Predictions of a model fitted to DFT for materials that may not exist (not calculations):

CrZnGaO3 (Cmcm)
functional: ML-r2SCAN+rVV10
remark: without LO-TO splitting
highest optical phonon frequency at Γ: 672 cm^-1

Li4MgPtS4 (C2/m)
functional: ML-HSEsol
remark: without LO-TO splitting
highest optical phonon frequency at Γ: 461 cm^-1

Ti4Al3CrGe2Au6 (P-31m)
functional: ML-DFT (r2SCAN)
remark: without LO-TO splitting
highest optical phonon frequency at Γ: 302 cm^-1

Li2ZnSi3AgO9 (I-42m)
functional: ML-DFT (r2SCAN)
remark: without LO-TO splitting
highest optical phonon frequency at Γ: 1046 cm^-1

La2MgFeSiO6 (C2/c)
functional: ML-r2SCAN+U
remark: without LO-TO splitting
highest optical phonon frequency at Γ: 872 cm^-1

CdHg3S4 (P-43m)
functional: ML-r2SCAN+rVV10
remark: without LO-TO splitting
highest optical phonon frequency at Γ: 280 cm^-1

Cs2TeS4 (C2/m)
functional: ML-r2SCAN+rVV10
remark: without LO-TO splitting
highest optical phonon frequency at Γ: 469 cm^-1

CaGa25SnAs27 (R3m)
functional: ML-DFT (r2SCAN)
remark: without LO-TO splitting
highest optical phonon frequency at Γ: 280 cm^-1